Machine-learning estimates, not calculations

crystal  case  method  remark  result
β-Ga2O3  single Se atom replacing O and Hf substituting for Ga side by side  ML-HSE06  shallow levels aren't counted  transition level below conduction band (+5/+3) 3.73 eV
fcc Al  Ni_Al-V_Al pair  surrogate r2SCAN  -  migration enthalpy 0.98 eV